{"formula": "ZrSi2Al", "sg": "P4mm", "xc": "ML-DFT (r2SCAN)", "luminous transmittance T_lum for a 10 nm thin film [%]": 16.0}